Machine-learning estimates, not calculations

Pm3̄m NbO (100)/Cmcm HfSi₂ (010) interface | surrogate r²SCAN+rVV10 | work of separation: 3.83 J/m²